Provenance: each value below was estimated by a machine-learned model emulating the named method, and none was calculated or measured. Some random noise has been added.

We report the ML-HSE06 binding energy (neutral pair from neutral constituents, positive = bound) for La on Ca's site next to interstitial F in CaF2 (Fm-3m) as 7.9 eV.
The work of separation obtained with ML-r2SCAN for Cu(111) in contact with MoB₂(10-14) across an interface containing a sheet density of 7.1e14 nitrogen atoms per cm² (remark: not checked against measurements) is 1.45 J/m^2.
Question: For boron on a host lattice site at the interface of Ge(100) with an overlayer of ScPt₃ (remark: an idealized interface), what is the segregation energy per dopant atom in ML-r2SCAN? Answer: about 0.2 eV.
Density functional theory with ML-r2SCAN puts the segregation energy per dopant atom for a single carbon atom replacing Ge at the interface between C₄₉-TiSi₂ and Ge(110) (remark: an idealized interface) at -1.3 eV.
We report the ML-HSE06 complex binding energy (neutral pair from neutral constituents, energy cost of separating the pair) for O(N)-Sr(Si) in beta-N4Si3 as about 5.8 eV.
